Estimates from a network trained on simulations for materials that may not exist (not first-principles results)

formula	space group	system	theory	remark	result
SnZrO4	Pmc21	(100) surface plane	ML-r2SCAN	-	ionisation energy 7.4 eV
amorphous Si53Ca47 oxynitride with 17% N	-	-	ML-r2SCAN+rVV10	a learned potential made the glass	elastic modulus (E) 86 GPa
Al2Si2O7	Fdd2	-	ML-r2SCAN, without spin-orbit coupling, over all directions	-	electron band mass 0.5 m_0
ZnSe(110) (F-43m) with a LiB3O5(100) (Pna21) overlayer	-	-	ML-r2SCAN+rVV10 with HSE06 band edges	-	band offset VBM(film) − VBM(substrate) -4.1 eV
HAuO2	C2/m	-	ML-r2SCAN	-	estimated energy band gap 1.2 eV
interface of InxGa1−xSb (x = 0.1875) with In0.0625Al0.9375P0.125Sb0.875 grown on InAs(001)	-	-	ML-HSE06 with spin–orbit coupling	this method failed a lab check	band offset VBM(first layer) − VBM(second layer) 0.6 eV
Mo3Mn	Pm-3n	-	ML-r2SCAN, from the Fermi surface	-	⟨ħω_p⟩ 3.1 eV
SrSi4O9	P321	Si migration by the vacancy mechanism, charge: 2, path: the easiest	ML-HSE06 on a learned potential's paths	-	migration barrier 1.8 eV
TcIr3	P63/mmc	-	ML-r2SCAN	-	estimated energy band gap 0.0 eV
fcc Cu	-	dilute solid solution of palladium	ML-r2SCAN	-	ΔH_sol (elemental solute reference) -0.3 eV
TeO3(0001) (R-3c) with a SnS(100) (Pnma) overlayer, coincidence cell 2	-	-	ML-r2SCAN+rVV10 with HSE06 band edges	-	band offset VBM(film) − VBM(substrate) 2.6 eV
Ca3ScAs3	Cmce	Zr on Sc's site	an ML model of the study of a defect (r2SCAN+rVV10, against HSE06's band edges, with one trapped carrier's self-interaction removed)	further charges may be stable	formation energy of the defect with the Fermi level at mid-gap, under growth conditions that favour it 0.4 eV
Zn6Rb2O7	P42/mnm	-	ML-r2SCAN	-	effective mass of a hole (m*h) 2.3 m_0
Pd2NaSi2	I4/mmm	-	ML-PBEsol	-	resistivity ρ at 300 K 17 μΩ·cm
Al8Cu4Mg	I4/mmm	-	ML-r2SCAN	-	ωp 5.1 eV
Mg2Au on SiGe(110)	-	-	ML-r2SCAN	-	interfacial energy γ 0.8 J m-2